Estimated by a model fitted to DFT

Task: estimate the estimated HSE06 result for a substitutional Ca impurity at the Ti site complexed with a substitutional C impurity at the Ti site (CaTi–CTi) in rutile O2Ti (P42/mnm).
Answer: pair binding energy for C_{Ti}^0 + Ca_{Ti}^2- -> (C_{Ti}–Ca_{Ti})^2- (positive = bound) 0.55 eV

Task: estimate the ML-estimated HSE06 result for N on O's site next to a vacancy of Cu in Cu2O (Pn-3m).
Answer: pair binding energy for N_{O}^0 + V_{Cu}^- -> (N_{O}–V_{Cu})^- (positive = bound) 0.35 eV

Q: What does estimated HSE06 give for the Mn interstitial complexed with the H interstitial (Mn_{i}–H_{i}) in Si-I?
A: The pair binding energy for p-type limit, E_F = E_v (positive = bound) is 0.57 eV.

Task: estimate the ML-HSE06 result for the N interstitial complexed with the Cl interstitial (N_{i}–Cl_{i}) in cubic GaP.
Answer: pair binding energy for Cl_{i}^+ + N_{i}^+ -> (Cl_{i}–N_{i})^2+ (positive = bound) 0.69 eV